Surrogate-model predictions

According to ML-DFT-HSE06, a nearest-neighbor C_Si–Sr_Si pair in 4H-SiC in P6₃mc, hexagonal has a binding energy (positive if they attract) (Fermi level at the valence band's top) of 1.22 eV.

At the surrogate DFT-HSE06 level, a nearest-neighbor C_As–Nb_Al pair in zinc-blende AlAs in F-43m, cubic (remark: shallow levels aren't counted) shows a transition level above valence band (+1/0) of 0.98 eV.

According to ML-DFT-HSE06, a nearest-neighbor Si_O–Naᵢ pair in ferroelectric orthorhombic HfO₂ (remark: shallow levels aren't counted) has a transition level above valence band (+1/-1) of 3.2 eV.

According to surrogate DFT-HSE06, Hf on Al's site next to I on O's site in theta-Al2O3 in C2/m (remark: shallow levels aren't counted) has a transition level above valence band (+2/+1) of 4.71 eV.

At the ML-estimated DFT-HSE06 level, B on Ge's site next to interstitial Mn in rutile GeO2 in P42/mnm (remark: shallow levels aren't counted) shows a transition level above valence band (+3/+2) of 0.54 eV.

At the ML-predicted DFT-HSE06 level, Cd on Zr's site next to Mg on Zr's site in monoclinic ZrO2 in P21/c (remark: shallow levels aren't counted) shows a transition level above valence band (+1/0) of 0.56 eV.

At the ML-DFT-r2SCAN level, vacancy-assisted diffusion of substitutional Zr on N sites in rock-salt TiN in Fm-3m, cubic shows a migration barrier of 3.75 eV.

At the estimated DFT-HSE06 level, a nearest-neighbor As_B–Hᵢ pair in h-BN shows a binding energy (positive if they attract) (As_B(+1) + H_i(-1) → As_B–H_i(0)) of 2.8 eV.